Properties predicted by machine learning for possibly hypothetical materials (not first-principles results)

Al2SN (0001) (R-3m, rhombohedral) was studied in ML-r²SCAN, where its surface energy equals 0.0 J/m².